Estimated by a model fitted to DFT

- cubic ThN(111) grown on hexagonal SrAg$_5$(0001): ML-estimated r2SCAN+rVV10 interfacial work of separation 2.5 J/m2